Estimates, from a fitted model

- Ba3Ti2O7 (I4/mmm): ML-estimated bandgap ~ 3.2 electronvolts
- manganese tin nitride (MnSnN₂): ML-estimated bandgap ~ 0.67 electronvolts
- SeO₁.₈N₀.₂: ML-estimated bandgap ~ 3.7 electronvolts
- cesium rhodium bromide (Cs₂RhBr₆): ML-estimated highest phonon frequency ω_max ~ 235 wavenumbers
- Rb₂Ge₀.₂Sn₁.₈O₃: ML-estimated bandgap ~ 2.6 electronvolts
- the V-Ti compound V₀.₉₈Ti₀.₀₂ (R3̄m, no. 166): ML-estimated elastic constant C44 ~ 42.4 gigapascals
- the Hf-Sc-Al compound Hf₀.₄₅Sc₀.₅₅Al₃ (Pm3̄m, no. 221): ML-estimated lattice constant a ~ 4.541 Å
- SiO₁.₇S₀.₃: ML-estimated bandgap ~ 6.8 electronvolts